# Predictions of a model fitted to DFT for possibly hypothetical materials

ML-r²SCAN+rVV10 with HSE06 band edges predicts that a substitutional La impurity at the Hg site in cinnabar-type mercury(II) telluride (at the defect's most favorable μ limit) (remark: further charges may be stable) has a defect formation energy at mid-gap of 1.08 eV.